Estimated by a model fitted to DFT

| Crystal | Symmetry | Case | Method | Remark | Result |
|---|---|---|---|---|---|
| 4H-SiC | - | O_C-Ti_C complex | surrogate HSE06 | shallow levels aren't counted | transition level for +2/+1 relative to the VBM 1.86 eV |
| InGaZnO4 | P2/m | nearest-neighbor pair of a Be_Ga substitution and an Al atom occupying a Ga site, an ordered alloy | ML-predicted HSE06 | shallow levels aren't counted | ε(0/-1) referenced to the valence band edge 0.8 eV |
| rhombohedral LaAlO3 | - | Ca on Al's site next to Zn on La's site | surrogate HSE06 | shallow levels aren't counted | ε(+2/+1) above the valence band maximum 0.24 eV |
| θ-Al2O3 | C2/m | carbon at an oxygen site next to an extra, interstitial copper atom | ML-HSE06 | shallow levels aren't counted | ε(+5/+4) − E_V 0.82 eV |